Estimates for ideal, clean interfaces

tetragonal HfO$_2$(101) with an orthorhombic Mo$_2$C(101) overlayer | ML-estimated r²SCAN+rVV10 (remark: this method failed a lab check: work of separation) | work of separation: 1.96 J/m²
cubic TlBr(110) with a 1:2 ordered perovskite Ba$_3$MgNb$_2$O$_9$(0001) overlayer | ML-estimated r²SCAN+rVV10 | work of separation: 0.93 J/m²